# Learned estimates of DFT results for possibly hypothetical materials

Al3Ge2As4 in P21/c / ML-DFT (r2SCAN) / density: 4.14 g/cm³